Surrogate-model predictions

Formula  Space group  Case  Functional  Remark  Result
monoclinic HfO2  -  interstitial F next to interstitial N  ML-estimated HSE06  -  neutral complex dissociation energy 2.26 eV
4H-silicon carbide  -  defect pair of a titanium dopant on a silicon site and a vanadium dopant on a silicon site  ML-estimated HSE06  shallow levels aren't counted  transition level above valence band (+1/0) 1.06 eV
wurtzite AlN  -  Mg-on-Al substitution immediately neighbouring Fe occupying one Al site  ML-estimated HSE06  shallow levels aren't counted  -1/-2 ionization level above the VBM 3.98 eV
α-Al2O3  -  nearest-neighbour configuration of Se at a site normally held by O and the Cu_i defect  ML-estimated HSE06  -  binding energy of the neutral pair 0.76 eV
quartz (SiO2)  P3221  Mg on Si's site next to Sc on Si's site  ML-estimated HSE06  -  binding energy with pair and constituents neutral 2.72 eV
silicon  -  Se_Si-Na_i pair  estimated HSE06  -  stabilization energy of the pair in Se_Si(0) + Na_i(+1) + e⁻ → Se_Si–Na_i(0) 0.57 eV
monoclinic zirconium oxide  -  interstitial vanadium diffusion, q = +5  ML-HSE  -  migration barrier 1.98 eV